Q: What does ML-r2SCAN+rVV10 give for the C40-type VSi2(0001)/AgMg(110) interface (remark: this method failed a lab check)?
A: The W_sep is 2.12 J/m2.

Q: What does ML-r2SCAN+rVV10 give for CuPd(110) on Sc2O3(110) (bixbyite structure) (remark: this method failed a lab check)?
A: The W_sep is 1.28 J/m2.

Q: What does ML-r2SCAN+rVV10 give for the olivine-type BeAl2O4(100)/Ca(111) interface (remark: this method failed a lab check)?
A: The W_sep is 1.89 J/m2.

Q: What does ML-r2SCAN+rVV10 give for the molybdenum disilicide-type WSi2(101)/TiN(001) interface (remark: this method failed a lab check)?
A: The W_sep is 1.81 J/m2.

Task: estimate the ML-r2SCAN+rVV10 result for the WC-terminated ζ-Fe2N-type W2C(110)/CoAl(110) interface (remark: this method failed a lab check).
Answer: W_sep 3.96 J/m2

Task: estimate the ML-r2SCAN+rVV10 result for the rutile-type OsO2(101)/K(110) interface (remark: this method failed a lab check).
Answer: W_sep 1.55 J/m2

Task: estimate the ML-r2SCAN+rVV10 result for the orthorhombic perovskite-type NaTaO3(010)/CuAu(101) interface (remark: this method failed a lab check).
Answer: W_sep 0.59 J/m2

Task: estimate the ML-r2SCAN+rVV10 result for the Zr-terminated orthorhombic perovskite-type SrZrO3(101)/Pb(111) interface (remark: this method failed a lab check).
Answer: W_sep 0.58 J/m2

Q: What does ML-r2SCAN+rVV10 give for the rock salt-type MgO(001)/CuZn(110) interface (remark: this method failed a lab check)?
A: The W_sep is 0.61 J/m2.

Task: estimate the ML-r2SCAN+rVV10 result for the Al-terminated aluminium diboride-type AlB2(10−14)/Ir(111) interface (remark: this method failed a lab check).
Answer: W_sep 3.99 J/m2

Task: estimate the ML-r2SCAN+rVV10 result for the orthorhombic perovskite-type SrHfO3(001)/Fe(110) interface (remark: this method failed a lab check).
Answer: W_sep 1.78 J/m2

Q: What does ML-r2SCAN+rVV10 give for the berlinite-type AlPO4(10−12)/Al(111) interface (remark: this method failed a lab check)?
A: The W_sep is 0.46 J/m2.